crystal, space group, theory, total (electronic + ionic) dielectric constant
BiAsO3, No. 7, ML-r²SCAN+D4, 16.8
Ni2GeS4, No. 121, ML-HSEsol, 8.3